The room-temperature ML-estimated enthalpy of formation from the elements in PtAu (#123) is 0.07 eV per atom. RbGa3As2Se2 has an ML-estimated band gap that is 1.88 electron-volts.